According to ML-r2SCAN+rVV10 with HSE06 band edges, a body-centered tetragonal In(001) contact on tetragonal InGaSb2(112) [zincblende (110)] (remark: this method failed a lab check) has a Schottky barrier to the conduction band of 0.08 eV.

According to ML-DFT-HSE06, non-crystalline La23.2Al8.5Si6.9O61.4 (remark: a learned potential made the glass) has a predicted E_g including tail states of 5.30 eV.